Estimates for ideal, clean interfaces

compound	theory	remark	result
cubic Bi₂Ir₂O₇(100)/orthorhombic CuSe₂(010) interface	surrogate r²SCAN+rVV10	-	separation work 0.69 J m-2
Pm-3m NiAl(110) on F-43m ZnSe(110)	surrogate r²SCAN+rVV10	this method failed a lab check: work of separation	separation work 0.93 J m-2
tetragonal Hf₂Si(211)/rhombohedral Pt₃Te₄(0001) interface	surrogate r²SCAN+rVV10	-	separation work 1.73 J m-2
cubic HfN(100)/cubic SnF₃(100) interface	surrogate r²SCAN+rVV10	this method failed a lab check: work of separation	separation work 1.49 J m-2
hexagonal TiSe(101̄0)/tetragonal Ir₃Si(110) interface	surrogate r²SCAN+rVV10	-	separation work 3.77 J m-2
tetragonal Hf₃Ge₂(100)/cubic Bi₂Ir₂O₇(100) interface	surrogate r²SCAN+rVV10	-	separation work 5.07 J m-2
I4/mmm SrGa4(112) on P-4m2 InGaSb2(100) [zincblende (110)]	surrogate r²SCAN+rVV10	this method failed a lab check: work of separation	separation work 0.87 J m-2
Sc(0001) on top of TaN-terminated ε-TaN-type TaN(112̄1)	surrogate r²SCAN+rVV10	this method has passed no lab check, and failed one on pairs that react	ideal work of separation (W_sep) 3.82 J m-2
hexagonal Cr₂AlC(0001)/cubic MgIn₂S₄(100) interface	surrogate r²SCAN+rVV10	this method failed a lab check: work of separation	separation work 2.61 J m-2
Pnma BaH2(001) on Pmn21 Cu2MgSiSe4(010)	surrogate r²SCAN+rVV10	-	separation work 1.04 J m-2
P213 OsSi(100) on P3221 SiO2(01-11)	surrogate r²SCAN+rVV10	-	separation work 1.96 J m-2
hexagonal Ti₂AlC(0001)/hexagonal BaAg₅(0001) interface	surrogate r²SCAN+rVV10	-	separation work 3.11 J m-2
tetragonal AlInP₂(100) [zincblende (110)]/cubic ZnAl₂O₄(110) interface	surrogate r²SCAN+rVV10	-	separation work 1.7 J m-2
cubic VIr₃(110)/cubic ScRh₃(110) interface	surrogate r²SCAN+rVV10	-	separation work 6.45 J m-2
cubic ZrW₂(111)/rhombohedral Bi(0001) interface	surrogate r²SCAN+rVV10	-	separation work 2.38 J m-2
tetragonal BaO₂(001)/hexagonal SrAgP(0001) interface	surrogate r²SCAN+rVV10	-	separation work 0.81 J m-2
cubic PaAs(100)/hexagonal Zr₅Ge₃(101̄0) interface	surrogate r²SCAN+rVV10	-	separation work 2.86 J m-2
orthorhombic PdGe(101)/tetragonal Mn₂Au(103) interface	surrogate r²SCAN+rVV10	-	separation work 2.49 J m-2
tetragonal Pd₄S(001)/cubic BaSe(100) interface	surrogate r²SCAN+rVV10	this method failed a lab check: work of separation	separation work 1.42 J m-2
orthorhombic FeB(001)/hexagonal Re(0001) interface	surrogate r²SCAN+rVV10	-	separation work 4.42 J m-2
tetragonal In(110)/orthorhombic Cu₂HgSiSe₄(010) interface	surrogate r²SCAN+rVV10	this method failed a lab check: work of separation	separation work 0.41 J m-2
cubic TbMg(110)/monoclinic MoO₂(100) interface	surrogate r²SCAN+rVV10	-	separation work 3.38 J m-2
orthorhombic Cu₃Al(001)/tetragonal CuAu(110) interface	surrogate r²SCAN+rVV10	-	separation work 2.86 J m-2
P63/mmc PtSb(10-10) on I41/a SrZnF4(001)	surrogate r²SCAN+rVV10	this method failed a lab check: work of separation	separation work 0.25 J m-2
Pm-3m ZrRu(110) on Fm-3m CaO(100)	surrogate r²SCAN+rVV10	this method failed a lab check: work of separation	separation work 1.16 J m-2
cubic PrHg(111)/hexagonal Ta₅N₆(0001) interface	surrogate r²SCAN+rVV10	-	separation work 3.22 J m-2
monoclinic Lu₂SiO₅(101̄)/rhombohedral SrNiF₆(112̄0) interface	surrogate r²SCAN+rVV10	-	separation work 1.08 J m-2
Pm-3m Ti3AlN(100) on Fm-3m CaS(100)	surrogate r²SCAN+rVV10	this method failed a lab check: work of separation	separation work 1.34 J m-2
rhombohedral BaTiO₃(112̄0)/trigonal GeO₂(101̄0) interface	surrogate r²SCAN+rVV10	-	separation work 2.3 J m-2
orthorhombic CrB₄(100)/trigonal MgI₂(011̄1) interface	surrogate r²SCAN+rVV10	this method failed a lab check: work of separation	separation work 1.62 J m-2
cubic Mo(110)/cubic CoAl(111) interface	surrogate r²SCAN+rVV10	-	separation work 4.97 J m-2
hexagonal YGa₂(0001)/cubic HfMo₂(111) interface	surrogate r²SCAN+rVV10	-	separation work 4.09 J m-2